# A fitted model's guesses (not simulated directly)

With ML-DFT-HSE06, we obtain for trigonal Cu2InGaO4 in P-3m1 an electronic dielectric constant of 4.56. Calculations on monoclinic AgCaNiF6 in C2/c (at 300 K) with ML-r²SCAN+U yield an isotopically pure κ_ph of 2.36 W/m-K. Calculations on monoclinic La3Pd4Al7 in C2/m with ML-r²SCAN+rVV10 yield a shear modulus G of 36.7 GPa. Calculations on Pd3Sr on amorphous HfO2 with ML-DFT-r2SCAN (remark: a learned potential made the glass) yield an unrelaxed W_sep of 2.11 J/m^2. With ML-DFT-r2SCAN, we obtain for monoclinic Cd4Sn6Hg2Sb3P9 in Cm a B_0 of 56 GPa. With ML-DFT-r2SCAN, we obtain for a neutral Sr vacancy in SrSn6 in Pm-3m (Sr-rich) a defect formation enthalpy ΔH_f of 2.30 eV. Calculations on trigonal HfZr2TiGe2C2 in P3m1 with ML-DFT-r2SCAN yield an electrical resistivity at 300 K of 23.1 uOhm cm. Calculations on trigonal Mg6Se7 in P-3m1 with ML-r²SCAN+rVV10 (remark: without LO-TO splitting) yield a highest-frequency Γ mode without LO–TO splitting of 327 cm-1.